crystal	symmetry	system	method	workfunction [eV]
ZrIn6Ir	P4/mmm, tetragonal	(001) face	ML-DFT-r2SCAN	4.1